Ca₃Pb on top of a-SiO₂
functional: ML-r²SCAN
remark: a learned potential made the glass; this method failed a lab check
effective work function of the metal on the dielectric: 2.93 eV

W₃Ni on top of a-Al₂O₃
functional: ML-r²SCAN
remark: a learned potential made the glass; this method failed a lab check
effective work function of the metal on the dielectric: 4.14 eV

crystalline Zr₃ScC₄ on top of a-ZrO₂
functional: ML-r²SCAN
remark: a learned potential made the glass; this method failed a lab check
effective work function of the metal on the dielectric: 3.63 eV

largely disordered La₃Mg on top of a-ZrO₂, interfacial oxygen 4.5 nm⁻²
functional: ML-r²SCAN
remark: a learned potential made the glass; this method failed a lab check
effective work function of the metal on the dielectric: 3.46 eV

crystalline Ta₃AgC₄ on top of a-Al₂O₃
functional: ML-r²SCAN
remark: a learned potential made the glass; this method failed a lab check
effective work function of the metal on the dielectric: 4.32 eV

largely disordered PtZr on top of a-HfO₂
functional: ML-r²SCAN
remark: a learned potential made the glass; this method failed a lab check
effective work function of the metal on the dielectric: 3.67 eV

Mg₃Si on top of a-Al₂O₃
functional: ML-r²SCAN
remark: a learned potential made the glass; this method failed a lab check
effective work function of the metal on the dielectric: 3.31 eV

Ag₃Al on top of a-HfO₂
functional: ML-r²SCAN
remark: a learned potential made the glass; this method failed a lab check
effective work function of the metal on the dielectric: 3.76 eV

TlW on amorphous HfO2 with 2 O/nm² between them
functional: ML-r²SCAN
remark: a learned potential made the glass; this method failed a lab check
effective work function of the metal on the dielectric: 4.37 eV

crystalline AgMo on top of a-ZrO₂
functional: ML-r²SCAN
remark: a learned potential made the glass; this method failed a lab check
effective work function of the metal on the dielectric: 3.88 eV

crystalline Ni3Ru on amorphous HfO2
functional: ML-r²SCAN
remark: a learned potential made the glass; this method failed a lab check
effective work function of the metal on the dielectric: 4.65 eV

Hf3Mg on amorphous HfO2
functional: ML-r²SCAN
remark: a learned potential made the glass; this method failed a lab check
effective work function of the metal on the dielectric: 3.37 eV